# Machine-learning estimates for known or invented materials

Ta3AlW3C7 (Fm-3m, #225) was studied in ML-r2SCAN meta-GGA, where its predicted band gap equals 0.00 eV. amorphous Si83Sr17 oxynitride with 57% N was studied in ML-r²SCAN with HSE06's shift (remark: a learned potential made the glass; this method failed a lab check), where its predicted optical band gap Eg from the Tauc plot equals 4.86 eV. NbB2/α-Ga2O3(0001) was studied in ML-r²SCAN with HSE06 band edges (remark: this method failed a lab check), where its n-type barrier height equals 0.55 eV. Ca4O (Pm-3m, #221) was studied in ML-r²SCAN+rVV10, where its rigidity modulus equals 16.0 GPa.